Surrogate-model predictions

Pt2Si(101)/MgCl2(0001) junction / ML-estimated r²SCAN+rVV10 (remark: this method failed a lab check: work of separation) / ideal work of separation: 0.3 J/m²
Al3Sc(111) on ReB2(11−20) (rhenium diboride structure) / ML-estimated r²SCAN+rVV10 (remark: this method has passed no lab check, and failed one on pairs that react) / ideal work of separation: 3.89 J/m²
HoMg(100)/InGaP2(001) [zincblende (100)] junction / ML-estimated r²SCAN+rVV10 (remark: this method failed a lab check: work of separation) / ideal work of separation: 2.93 J/m²
Cu6Sn5(001)/CoSi2(110) junction / ML-estimated r²SCAN+rVV10 / ideal work of separation: 2.38 J/m²
Mo2GaC(0001)/Pd7Se4(010) junction / ML-estimated r²SCAN+rVV10 / ideal work of separation: 3.69 J/m²
I-42m Cu2ZnGeSe4(101) on C2/c ZnSiO3(110) / ML-estimated r²SCAN+rVV10 / ideal work of separation: 0.69 J/m²
TaB2(10-12)/W2B(101) junction / ML-estimated r²SCAN+rVV10 / ideal work of separation: 4.31 J/m²
NbSi2(10-10)/VN(100) junction / ML-estimated r²SCAN+rVV10 / ideal work of separation: 2.2 J/m²
ScB12(100)/Li3As(0001) junction / ML-estimated r²SCAN+rVV10 (remark: this method failed a lab check: work of separation) / ideal work of separation: 1.5 J/m²
FeRh(110)/Ti2AlN(0001) junction / ML-estimated r²SCAN+rVV10 / ideal work of separation: 4.69 J/m²
Pm-3m TmMg(100) on I4/mmm TiAl3(112) / ML-estimated r²SCAN+rVV10 / ideal work of separation: 2.58 J/m²
Pnma PtSi(101) on Fm-3m Pd(110) / ML-estimated r²SCAN+rVV10 / ideal work of separation: 3.95 J/m²
TiN(001) bonded to PdSi(111) (MnP type) / ML-estimated r²SCAN+rVV10 (remark: this method has passed no lab check, and failed one on pairs that react) / ideal work of separation: 1.59 J/m²
FeP2(001)/CaMgC2O6(10-11) junction / ML-estimated r²SCAN+rVV10 / ideal work of separation: 0.79 J/m²
PrB6(111)/Al5C3N(0001) junction / ML-estimated r²SCAN+rVV10 (remark: this method failed a lab check: work of separation) / ideal work of separation: 1.2 J/m²
B13C2(0001)/NdPt2(111) junction / ML-estimated r²SCAN+rVV10 / ideal work of separation: 4.59 J/m²
SiC(100) (F-43m)/LaSeF(0001) junction / ML-estimated r²SCAN+rVV10 / ideal work of separation: 2.11 J/m²
Pd(110)/TlI(010) junction / ML-estimated r²SCAN+rVV10 (remark: this method failed a lab check: work of separation) / ideal work of separation: 1.4 J/m²
Fm-3m HfN(100) on P4/nmm CaHI(001) / ML-estimated r²SCAN+rVV10 (remark: this method failed a lab check: work of separation) / ideal work of separation: 0.47 J/m²
Rb2HgO2(001)/NaYS2(0001) junction / ML-estimated r²SCAN+rVV10 / ideal work of separation: 0.74 J/m²
PdAs2(100)/MgCl2(0001) junction / ML-estimated r²SCAN+rVV10 (remark: this method failed a lab check: work of separation) / ideal work of separation: 0.22 J/m²
Nb3S4(11-20)/TaRu(110) junction / ML-estimated r²SCAN+rVV10 / ideal work of separation: 2.5 J/m²
Mo2N(101)/V2B3(111) junction / ML-estimated r²SCAN+rVV10 / ideal work of separation: 4.66 J/m²
AcH2(110)/Ni3Sn4(001) junction / ML-estimated r²SCAN+rVV10 / ideal work of separation: 1.55 J/m²